Rough figures, taken from calculations and perturbed at random

approximate DFT-HSE06 predicts that the (F_O–N_O) defect complex in indium gallium zinc oxide in No. 10 (ordered alloy) has a (+/3+) CTL above the VBM of 0.25 eV.
approximate DFT-HSE06 gives the (In_Ga–Li_Ga) defect complex in wurtzite gallium mononitride in No. 186 a (0/+) CTL above the VBM of -0.24 eV.
approximate DFT-HSE06 gives the (N_O–Va_O) defect complex in hafnium(IV) oxide in No. 29 (remark: a level of N_O–v_O may be missing) an E_bind (N_O′ + Va_O′′ ⇌ (N_O-Va_O)′′′, isolated defects minus complex) of 0.38 eV.
approximate DFT-HSE06 predicts that a P dopant on a Si site neighboring a vanadium dopant on a Si site in 4H-carborundum (remark: at or just beyond a band edge in HSE06) has a (−/0) CTL above the VBM of 2.83 eV.